Surrogate-model predictions

crystal  symmetry  system  functional  binding energy (positive if they attract) (v_Ga(-3) + Cr_i(+2) → v_Ga–Cr_i(-1)) [eV]
β-gallium(III) oxide  C2/m  vacancy-Cr pair (Va_Ga–Cr_i)  surrogate HSE  4.31